Estimates from a network trained on simulations for materials that may not exist

When a (213̄1) slab of intermetallic ScZr₅ [P6̄2m] is calculated with ML-r2SCAN meta-GGA, the surface energy is 1.86 J/m2. When InBiPSe [Cmc2₁] is calculated with ML-r2SCAN+rVV10, the bulk modulus is 38.3 GPa.